Rough figures, taken from calculations and perturbed at random

At the approximate HSE06 level, C on O's site next to Y on Hf's site in monoclinic HfO2 in P21/c shows a binding energy (n-type limit, E$_F$ = E$_c$, > 0 is attractive) of -1.05 eV.